Estimates from a network trained on simulations for known or invented materials (not simulated directly).

## Mg2HgZn2Te5 in I-4m2
ML-r2SCAN+rVV10 results
mean electron mass: 0.14 m_e

## TlAs5 in Cm, No. 8
ML-r2SCAN+rVV10 results
mean electron mass: 0.3 m_e

## BiCoS in P213, No. 198
ML-r2SCAN meta-GGA results
mean electron mass: 2.1 m_e

## TiH5N5O6PbS in P-1, No. 2
ML-r2SCAN+rVV10 results
mean electron mass: 9 m_e

## Cs2ZnSe2 in Ibam, No. 72
ML-r2SCAN+rVV10 results
mean electron mass: 0.3 m_e

## CoCrO4H2 in P-3m1, No. 164
ML-r2SCAN+U results
mean electron mass: 4 m_e

## B9H3N3 in C2/c, No. 15
ML-r2SCAN+rVV10 results
mean electron mass: 1.4 m_e

## RbTlSiSe3 in P-1
ML-r2SCAN+rVV10 results
mean electron mass: 1.0 m_e

## CoP2S2O4F12 in P-1, No. 2
ML-r2SCAN+U+rVV10 results
mean electron mass: 48 m_e

## Ba3LaPu2O9 in P3m1, No. 156
ML-r2SCAN+U results
mean electron mass: 24 m_e

## Na2PuBr6 in P21/c, No. 14
ML-r2SCAN+rVV10 results
mean electron mass: 20 m_e

## ScAlSiO5 in R-3, No. 148
ML-r2SCAN meta-GGA results
mean electron mass: 6 m_e

## YFeTeO6 in P-31c, No. 163
ML-r2SCAN+U results
mean electron mass: 13 m_e

## Mg8PbBi6 in R-3
ML-r2SCAN+rVV10 results
mean electron mass: 0.26 m_e

## Ca4CuP3 in P63/mmc, No. 194
ML-r2SCAN+rVV10 results
mean electron mass: 0.9 m_e

## PbPaBr6 in C2/m
ML-r2SCAN+rVV10 results
mean electron mass: 4 m_e

## PtTe2Cl6 in P-1, No. 2
ML-r2SCAN+rVV10 results
mean electron mass: 1.2 m_e

## LiTl3Zr2S6 in C2/m, No. 12
ML-r2SCAN meta-GGA results
mean electron mass: 1.0 m_e

## ZnAlGeN3 in C222, No. 21
ML-r2SCAN meta-GGA results
mean electron mass: 0.25 m_e

## RbF·2H2O in Pmc21, No. 26
ML-r2SCAN+rVV10 results
mean electron mass: 0.5 m_e

## Se3H14FGe2InP2O7 in P-1, No. 2
ML-r2SCAN+rVV10 results
mean electron mass: 0.8 m_e

## LiInSnTe4 in I-4
ML-r2SCAN+rVV10 results
mean electron mass: 0.6 m_e

## TlBiO2 in P63/mmc, No. 194
ML-r2SCAN meta-GGA results
mean electron mass: 0.3 m_e

## GdTi5Si5O20(AsO4) in C222, No. 21
ML-r2SCAN meta-GGA results
mean electron mass: 9 m_e

## CuAlBr3Cl in P1
ML-r2SCAN+rVV10 results
mean electron mass: 0.4 m_e

## AgPF6 (silver hexafluorophosphate) in Cmme, No. 67
ML-r2SCAN+rVV10 results
mean electron mass: 0.7 m_e

## LaI2F in P21/m, No. 11
ML-r2SCAN+rVV10 results
mean electron mass: 7 m_e

## Ti15Ge2SbAuO38 in P-1, No. 2
ML-r2SCAN meta-GGA results
mean electron mass: 4 m_e

## SnSi2As3 in C2/m
ML-r2SCAN meta-GGA results
mean electron mass: 0.3 m_e

## InAlCr2O6 in R3, No. 146
ML-r2SCAN+U results
mean electron mass: 2.2 m_e

## C7H6I2O3 in P21/c
ML-r2SCAN+rVV10 results
mean electron mass: 4 m_e

## Rb4TlSbCl12 in P4/mmm, No. 123
ML-r2SCAN+rVV10 results
mean electron mass: 0.7 m_e